# Properties predicted by machine learning for real and hypothetical materials (not calculations)

* LiCaBO3 [Pbca, #61], point defect Va_Li, at the chemical potential limit most favorable to the defect: ML-r2SCAN with HSE06 band edges (remark: further charges may be stable) formation energy with Fermi level in mid gap -0.38 eV
* MoPd on amorphous ZrO2: ML-r²SCAN (remark: a learned potential made the glass) unrelaxed work of separation 1.84 J/m²
* interface of β-AlIn0.5Ga0.5O3 with β-In0.25Ga1.75O3 on β-Al0.25Ga1.75O3(010): an ML model of a dielectric-dependent hybrid+SOC (remark: this method failed a lab check) hole barrier from the first layer into the second 0.00 eV
* YNb3C4 [Cmmm], (110) surface: ML-r²SCAN surface energy 2.53 J/m²
* Cu4Zr3PtO12 [P4/mmm, #123], carriers: holes: ML-HSE06 with spin-orbit coupling where it matters, averaged at 300 K, over all directions mean hole mass in HSE06 2.45 mₑ
* C5H11N3S [P21/c, #14], point defect Mg_H: ML-r2SCAN with HSE06 band edges (remark: further charges may be stable) transition level above valence band (0/-1) 3.55 eV
* ordered InAs0.75P0.25 [P-43m, #215], As/In site exchange, charge: 0: ML-r²SCAN energy to exchange two nearby atoms 3.00 eV
* Sr2ZnV2O8 [P21/c, #14]: ML-r²SCAN shear modulus 29.6 GPa